# A fitted model's guesses (not first-principles results)

BeCdS₂ [P4̄m2, No. 115], sulfur self-interstitial (Sᵢ), defect formation energy minimized over growth conditions / ML-r2SCAN with HSE06 band edges (remark: further charges may be stable) / ΔHf (EF = E_VBM + Eg/2) 1.68 eV
SrLi2SiSn3Te6 [R-3m] / ML-r2SCAN+rVV10 / rigidity modulus 24.5 GPa
yttrium phosphate [I4₁/amd, No. 141], calcium incorporated on the yttrium sublattice (Ca_Y) / ML-r2SCAN with HSE06 band edges (remark: further charges may be stable) / (1−/0) acceptor level above the valence band 1.15 eV
Ni₂Co₃Ca [P6/mmm, No. 191] / ML-r2SCAN meta-GGA / predicted band-gap energy 0.00 eV
Al₃Be₂BS₈ [C2, No. 5] / ML-r2SCAN+rVV10 / average electron effective mass 0.50 m_e
Mg₄ZnGe₅Pd₄Ru₄ [P3̄1c, No. 163] / ML-r2SCAN meta-GGA / enthalpy of formation -0.42 eV per atom
RuMnAlGe [F4̄3m, No. 216] / ML-HSE06 hybrid DFT / predicted band-gap energy 0.00 eV
Si₃O₄F₄ [Pbcn, No. 60] / ML-r2SCAN+rVV10 / enthalpy of formation -3.21 eV per atom
Al₆Sr₅O₁₄ [Cmc2₁, No. 36] / ML-r2SCAN meta-GGA / hole effective mass mh* 14.1 m_e
In₀.₁₈₇₅Al₀.₇₅Ga₀.₀₆₂₅As/In₀.₇₅Al₀.₁₈₇₅Ga₀.₀₆₂₅As heterojunction, strained to GaAs (001) / ML-HSE06 + SOC (remark: this method failed a lab check) / band offset VBM(In₀.₁₈₇₅Al₀.₇₅Ga₀.₀₆₂₅As) − VBM(In₀.₇₅Al₀.₁₈₇₅Ga₀.₀₆₂₅As) -0.48 eV
Sr₁₀Ca₃Te₁₅Mo₃Pd₈ [P4/mmm, No. 123] / ML-r2SCAN meta-GGA / free-carrier plasma frequency 1.57 eV
CaPd2Si [P63/mmc] / ML-r2SCAN meta-GGA / free-carrier plasma frequency 6.09 eV
1L SnS on a ZrC(100) electrode / ML-r2SCAN+rVV10 with HSE06 band edges (remark: this method failed a lab check) / ΦBn 1.19 eV
amorphous Si₀.₈₅Sc₀.₁₅O₁.₉₃ / an ML model of a learned potential / mass density ρm 2.33 g/cm^3
Ba8ZrTi7O24 [I4mm], O migration by the vacancy mechanism, charge: -2, path: the easiest / ML-r2SCAN on a learned potential's paths / migration barrier 0.70 eV
amorphous Si₀.₅₈Mg₀.₃₁Al₀.₁₁O₁.₆₄ / an ML model of a learned potential / mass density ρm 2.48 g/cm^3